Estimates, from a fitted model

Columns: ML-estimated band gap [electron-volts]; ML-estimated bulk modulus [GPa]; ML-estimated melting point [K]; ML-estimated ΔH_f [eV per atom]; ML-estimated Debye temperature [kelvin]
SrFAg0.2Bi1.8S3: 1.38 50 1162 -1.4 220
BiI0.48Br0.52: 0.15 20 639 -0.42 110
GaAs0.9N0.1 [#216]: 1.11 80 1354 -0.38 340
VGeO3 [#15]: 1.62 130 1702 -2.2 500
Li7N2Cl: 2.72 45 1078 -0.77 610
Sb2S1.43Se1.57: 1.35 29 819 -0.27 190
Ta3Ba5O12F: 4.83 80 2008 -3.4 300
strontium chromium tungsten oxide (Sr3Cr2WO9): 1.88 160 2324 -2.8 500
mercury cadmium sulfide (Hg0.53Cd0.47S): 1.61 55 1231 -0.47 180
Ge0.93Sn0.07: 0.54 71 900 -0.01 340
Ir4As4O: 0.83 210 1538 -0.43 290
SrSbNO2: 2.54 61 1248 -1.7 310
LiBaCO3F: 6.67 54 1237 -2.7 350
Al3Rb3Ge7S20: 3.29 25 1051 -0.9 250
YCu3Te2.55Ni0.45: 0.38 63 1280 -0.61 230
CsSmSe4: 1.67 32 1205 -1.4 180
Y0.56Ca0.44MnO3: 1.32 170 1973 -2.8 560
Pr2ZnSrTe5: 1.19 40 1446 -1.5 190
Cs3PMo3O13: 3.12 30 999 -2.2 230
magnesium zinc selenide (MgZn3Se4): 2.97 60 1603 -1.0 270
Al3Te3As [Cm]: 1.78 40 1350 -0.63 240
MoYbO4Br: 2.97 59 1459 -2.5 270
CsPbBr2.8Cl0.2: 2.38 16 797 -1.4 120
Cu7PSe5I: 1.52 60 1103 -0.22 210